In<sub>12</sub>Hf<sub>4</sub>C<sub>7</sub>S<sub>8</sub>O (Cmmm, orthorhombic) by ML-r2SCAN → energy width ΔE of the hyperbolic window 0.403 eV
RhScLaSi<sub>2</sub> (I-4m2, tetragonal) by ML-r2SCAN → σ<sub>abs</sub>/V for a small spherical nanoparticle in water at λ = 700–1350 nm 5.26 μm²/μm³